{"compound": "Se8S", "space_group": "P2/c", "system": "(001) surface", "method": "ML-r2SCAN+rVV10", "IP [eV]": 5.38}
{"compound": "Y6Al2Bi", "space_group": "Immm", "method": "ML-r²SCAN", "heat of formation [eV/atom]": -0.44}
{"compound": "Ce2Ni2Ge2C", "space_group": "R3", "method": "ML-r²SCAN", "heat of formation [eV/atom]": -0.63}
{"compound": "amorphous Ti46Hf29Ni25 oxide", "method": "ML-r2SCAN+rVV10", "remark": "a learned potential made the glass", "density ρ [g/cm3]": 6.20}
{"compound": "Mn", "space_group": "I-43m", "system": "dilute Ga solute", "method": "ML-r²SCAN", "solution energy relative to the elemental solute [eV]": -0.76}
{"compound": "orthorhombic Li2BC9", "space_group": "Amm2", "method": "ML-r²SCAN", "electrical resistivity at 300 K [μΩ cm]": 6.3}
{"compound": "tetragonal Zn2SiTe4 (110) surface", "space_group": "I-4", "method": "ML-RPBE", "RPBE adsorption energy of CO [eV]": -0.37}
{"compound": "VPb/HfO2 gate stack", "method": "ML-r²SCAN", "remark": "a learned potential made the glass; this method failed a lab check", "effective work function of the metal on the dielectric [eV]": 4.11}
{"compound": "monoclinic Cs8TeSe3", "space_group": "Cm", "system": "Te antisite on the Cs site (Te_Cs), growth conditions giving the lowest defect formation energy", "method": "ML-r2SCAN+rVV10 with HSE06 band edges", "remark": "further charges may be stable", "E_form (E_F at midgap) [eV]": 1.19}
{"compound": "a-Si–Ba–W–O–N (32.7 at.% Si, 6.5 at.% Ba, 1.6 at.% W, 23.6 at.% O and 35.5 at.% N)", "method": "ML-r²SCAN", "remark": "a learned potential made the glass", "static dielectric constant": 9.2}
{"compound": "a-Zn–Ga–In–Al–O (24.7 at.% Zn, 9.4 at.% Ga, 8.1 at.% In, 2.7 at.% Al and 55.1 at.% O)", "method": "ML-r2SCAN+rVV10", "remark": "a learned potential made the glass", "formation energy per atom [eV/atom]": -1.80}
{"compound": "triclinic Cs5SbCl4 (101) surface", "space_group": "P-1", "method": "ML-r²SCAN", "γ_surf [J/m2]": 0.12}
{"compound": "two-layer CoI3", "method": "ML-r2SCAN+rVV10", "remark": "this method failed a lab check", "work of separation [J/m2]": 0.242}
{"compound": "monoclinic Ba2La4BiAs6Au2", "space_group": "P21/m", "method": "ML-r²SCAN", "heat of formation [eV/atom]": -1.37}
{"compound": "tetragonal Sr2PdAu4Ge3", "space_group": "P-4m2", "method": "ML-r²SCAN", "heat of formation [eV/atom]": -0.53}
{"compound": "C28H26N4O6", "space_group": "P-1", "method": "ML-r2SCAN+rVV10", "valence-band hole effective mass [m0]": 9.4}
{"compound": "two-layer Zr5P2S4", "method": "ML-r2SCAN+rVV10", "remark": "this method failed a lab check", "work of separation [J/m2]": 0.374}
{"compound": "Er5Si3/Si(110) stack", "method": "ML-r²SCAN", "interface energy [J/m2]": 0.62}
{"compound": "In0.4375Ga0.5625As0.625P0.375/In0.3125Al0.25Ga0.4375P heterostructure, pseudomorphic on AlP0.625Sb0.375(001)", "method": "ML-HSE06 + SOC", "remark": "this method failed a lab check", "conduction band offset (second layer relative to the first layer) [eV]": 0.36}
{"compound": "monoclinic Ca4Ta2O9", "space_group": "P21/c", "system": "Cl incorporated on the O sublattice (Cl_O)", "method": "ML-HSE", "remark": "further charges may be stable", "(0/+1) thermodynamic transition level above the valence band edge [eV]": 5.02}
{"compound": "tetragonal LaMgCu2Al", "space_group": "I-4m2", "method": "ML-r²SCAN", "incompressibility [GPa]": 73}
{"compound": "monoclinic Li2BaMo2O8 (110) surface", "space_group": "C2/c", "system": "from the bulk band edges", "method": "ML-HSE", "IP [eV]": 8.59}
{"compound": "monoclinic caesium disulfate", "space_group": "P21/c", "method": "ML-r²SCAN", "valence-band hole effective mass [m0]": 27.7}
{"compound": "monolayer SnS on Pd(111)", "method": "ML-r2SCAN+rVV10", "unrelaxed work of separation W_sep [J/m2]": 2.01}